Machine-learning estimates, not calculations

At the surrogate r²SCAN+rVV10 level, F-43m ZnS(110) on Pm-3m K3OI(100) shows a work of separation of 0.95 J/m².
At the surrogate r²SCAN+rVV10 level, P63/mmc CuS(0001) on Fm-3m Au(111) shows a work of separation of 1.42 J/m².
At the surrogate r²SCAN+rVV10 level, P6₃/mmc Mg(101̄0)/R3̄m HgIn(011̄2) shows a work of separation of 1.31 J/m².
According to surrogate r²SCAN+rVV10, Pnma NiGe(001)/P6₃mc CdS(112̄0) (remark: this method failed a lab check: work of separation) has a work of separation of 0.79 J/m².